Estimated by a model fitted to DFT

According to ML-HSE06, iron at a zirconium site next to magnesium on the zirconium site in monoclinic ZrO2 (remark: shallow levels aren't counted) has a +2/+1 level relative to the VBM of 0.4 eV.
At the ML-predicted HSE06 level, Al on Mg's site next to P on O's site in rock-salt MgO shows an equilibrium binding energy at the valence band's top of -1.24 eV.
At the ML-estimated HSE06 level, the P_Be-V_Be pair in wurtzite BeO (remark: shallow levels aren't counted) shows a location of ε(+1/-1) above the valence band edge of 4.41 eV.
At the ML-estimated HSE06 level, the interstitial In atom carrying total charge +3 in polar orthorhombic HfO2 shows a migration barrier of 2.23 eV.
According to surrogate HSE06, the Cu_Si-H_i pair in alpha-quartz SiO2 (space group P3221) has a binding energy evaluated at the valence band's top of 0.94 eV.
At the ML-HSE06 level, an extra, interstitial Cr atom beside Re substituting for Al in w-AlN shows a binding energy with pair and constituents neutral of 1.54 eV.
According to ML-predicted HSE06, the -1 state of P(O) diffusing via V(O) in Al2O3 (θ-phase) has a kinetic barrier to long-range diffusion of 4.35 eV.
At the ML-HSE06 level, the Sn_Al-Cl_i pair in rhombohedral LaAlO3 shows a pair binding energy at total charge 0 of 0.42 eV.
According to surrogate HSE06, Cl on P's site next to Ge on In's site in zinc-blende InP (space group F-43m) (remark: shallow levels aren't counted) has a +2/+1 thermodynamic level (from VBM) of 0.51 eV.
At the estimated HSE06 level, the Br_O-Ga_In pair in bixbyite In2O3 shows a binding energy (attraction positive) for Br_O(+1) + Ga_In(0) → Br_O–Ga_In(+1) of 0.47 eV.
According to estimated HSE06, a Cl_i interstitial beside substitutional Se on the O sublattice in hexagonal La2O3 has a binding energy (positive if they attract) (Se_O(+4) + Cl_i(+1) → Se_O–Cl_i(+5)) of 0.19 eV.
According to ML-r2SCAN, W_i in charge state +3 in GeO2 (space group P3121) (α-quartz) has a long-range migration barrier of 1.46 eV.
According to ML-estimated HSE06, substitutional Hf on the Zn site directly beside Na at an interstitial site in B4 ZnO (remark: shallow levels aren't counted) has a ε(+3/+2) above the valence band maximum of 2.51 eV.
According to estimated HSE06, Be migration by the vacancy mechanism in BN (space group F-43m) (zinc-blende, on B's site, paired with a vacancy of B, charge -4) has a migration barrier of 2.96 eV.
At the estimated r2SCAN level, the +1 state of the interstitial Y atom in 4H-SiC shows a rate-limiting migration barrier of 2.4 eV.
At the ML-estimated HSE06 level, aluminum on the carbon site paired with an extra, interstitial nitrogen atom in cubic diamond (C) shows a binding energy of the pair in charge state +1 of 2.42 eV.
At the ML-predicted HSE06 level, a nearest-neighbor pair of Sc substituting for Si and substitutional In on the Ge sublattice in zinc-blende SiGe (an ordered alloy) (remark: shallow levels aren't counted) shows a transition level for 0/-1 relative to the VBM of 0.2 eV.
According to ML-predicted HSE06, a Fe_Ga substitution next to a P_Ga substitution in zinc-blende GaAs has a binding energy when E_F lies at the conduction band's bottom of 0.18 eV.
At the surrogate HSE06 hybrid DFT level, a S-on-O substitution next to interstitial vanadium in anatase titanium dioxide (space group I41/amd, No. 141) shows a binding energy (positive if they attract) (S_O(0) + vanadium_i(0) → S_O–vanadium_i(0)) of 0.22 eV.
According to ML-predicted HSE06, Cu on B's site next to a vacancy of As in c-BAs has a binding energy of the complex formed via Cu_B(0) + v_As(+1) → Cu_B–v_As(+1) of 2.39 eV.
According to ML-predicted r2SCAN, substitutional P on the O sublattice diffusing with a O vacancy, q = 0 in hafnon, HfSiO4 has a migration energy of 3.14 eV.
According to ML-predicted HSE06, Ta interstitial in charge state +3 in Y3Al5O12 (space group Ia-3d) (garnet) has a diffusion barrier of 1.46 eV.
According to ML-HSE06, the nearest-neighbour configuration of the Mo_Ga substitutional defect and S at a site normally held by O in beta-Ga2O3 (space group C2/m) has a complex binding energy, Mo_Ga(+1) + S_O(0) → Mo_Ga–S_O(+1) of -0.03 eV.
According to ML-predicted r2SCAN, Br_int^-1 in SnO2 (space group P42/mnm) (rutile) has an energy barrier for diffusion (excluding formation) of 0.39 eV.